Estimates from a network trained on simulations (not simulated directly)

compound  symmetry  method  remark  result
TiGaBa₂O₆  Fm-3m  ML-r2SCAN meta-GGA  -  predicted energy band gap 0.00 eV
N₁₁H₆ClO₃Sb  P-1  ML-r2SCAN+rVV10  -  hole effective mass 12.6 mₑ
FeNdSi₃  I4mm  ML-r2SCAN meta-GGA  -  room-temperature resistivity 30.9 μΩ·cm
RuCu₂O₆(100)  P2/m  ML-r2SCAN meta-GGA  -  E_vac − E_F 6.69 eV
Co₄YSb₂(110)  P4₂/mnm  ML-r2SCAN meta-GGA  -  E_surf 1.13 J m⁻²
Si0.625Ge0.375/Si0.3125Ge0.6875 on Si0.25Ge0.75(001)  -  ML-HSE06 + spin-orbit coupling  this method failed a lab check  conduction-band edge of the second layer above that of the first layer 0.32 eV
InGa17Co19Ni  P3  ML-r2SCAN meta-GGA  -  predicted energy band gap 0.00 eV
MoBa₂O₅  P1  ML-HSE06 hybrid DFT  -  formation enthalpy -2.56 eV per atom
β-cadmium uranate  -  ML-r2SCAN meta-GGA  -  m_e* 13.2 mₑ
Sm₃SbO₃  C2/m  ML-r2SCAN0  -  high-frequency dielectric constant ε_∞ 7.17
VNaO₄  C2/m  ML-r2SCAN+U, with HSE06's ε∞  -  static dielectric constant 7.8
Au₅Y₄Sr  P4/mmm  ML-r2SCAN meta-GGA  -  predicted energy band gap 0.00 eV